- HoAs (100)/TaIrTe4 (001) interface: ML-r²SCAN+rVV10 (remark: this method failed a lab check) W_sep 0.5 J m-2
- I41/amd Sn(101) on Pm-3m BaZrO3(100), fit 2: ML-r²SCAN+rVV10 (remark: this method failed a lab check) W_sep 0.7 J m-2
- CuPN2 (100)/K2Te (110) interface: ML-r²SCAN+rVV10 (remark: this method failed a lab check) W_sep 1.0 J m-2
- P21/c SrBiO3(10-1) on Fddd InOF(100): ML-r²SCAN+rVV10 (remark: this method failed a lab check) W_sep 1.7 J m-2